Surrogate-model predictions

{"compound": "wurtzite gallium nitride", "space_group": "P6₃mc", "system": "Fᵢ–Feᵢ", "method": "estimated HSE06", "binding energy E_b (energy released on pairing) for neutral defects [eV]": 2.96}
{"compound": "4H-silicon carbide", "system": "Fᵢ–Nᵢ", "method": "estimated HSE06", "binding energy E_b (energy released on pairing) for (Fᵢ-Nᵢ)[-2] from Fᵢ[-1] + Nᵢ[-1] [eV]": 0.45}
{"compound": "alpha-quartz SiO2", "space_group": "P3221", "system": "vacancy of Si next to interstitial Cr", "method": "ML-HSE06", "binding energy E_b (energy released on pairing) for (V_{Si}-Crᵢ)[-4] from V_{Si}[-4] + Crᵢ[0] [eV]": 2.37}
{"compound": "diamond cubic silicon", "space_group": "Fd3̄m", "system": "Se_{Si}–Liᵢ", "method": "ML-HSE06", "binding energy E_b (energy released on pairing) for Fermi energy at mid-gap [eV]": 0.16}
{"compound": "c-indium(III) oxide", "system": "Mg_{In}–Mnᵢ", "method": "ML-predicted HSE06", "binding energy E_b (energy released on pairing) for (Mg_{In}-Mnᵢ)[+1] from Mg_{In}[-1] + Mnᵢ[+2] [eV]": 1.42}
{"compound": "corundum (aluminum oxide)", "system": "As_{Al}–Nᵢ", "method": "surrogate HSE06", "remark": "shallow levels aren't counted", "(+2/+1) charge transition level above the VBM [eV]": 2.13}
{"compound": "zinc-blende cadmium telluride", "space_group": "F4̄3m", "system": "Cuᵢ–Fᵢ", "method": "estimated HSE06", "binding energy E_b (energy released on pairing) for neutral defects [eV]": 1.75}
{"compound": "tetragonal zirconium dioxide", "space_group": "P4₂/nmc", "system": "interstitial C diffusion, q=-2", "method": "estimated HSE06", "migration barrier [eV]": 1.64}
{"compound": "rhombohedral LaAlO3", "space_group": "R-3c", "system": "K on Al's site next to N on O's site", "method": "surrogate HSE06", "binding energy E_b (energy released on pairing) for (K_{Al}-N_{O})[-2] from K_{Al}[-2] + N_{O}[0] [eV]": 0.2}
{"compound": "ordered crystalline IGZO", "space_group": "P2/m", "system": "interstitial vanadium diffusion, q=+4", "method": "ML-estimated HSE06", "migration barrier [eV]": 1.39}
{"compound": "β-gallium(III) oxide", "system": "C_{O}–Beᵢ", "method": "ML-predicted HSE06", "remark": "shallow levels aren't counted", "(+6/+2) charge transition level above the VBM [eV]": 1.73}
{"compound": "h-BN", "space_group": "P63/mmc", "system": "P on B's site next to P on N's site", "method": "ML-HSE06", "binding energy E_b (energy released on pairing) for neutral defects [eV]": 2.02}